Approximate values from a learned model for possibly hypothetical materials (not calculations).

[ML-r²SCAN] glassy Si32.7Mg4O50.6N12.6 (remark: a learned potential made the glass): static relative permittivity = 5.31
[ML-r²SCAN] Cs2LiLaCl6 [Fm-3m], (111) surface: ionisation energy = 6.77 eV